The accepted ML-estimated elastic stiffness c_12 of Cu2W3O8 (space group No. 186) is 120 gigapascals.
We note that ordered Li0.5Rb0.5Cl has an ML-estimated elastic constant C12 of 17 GPa.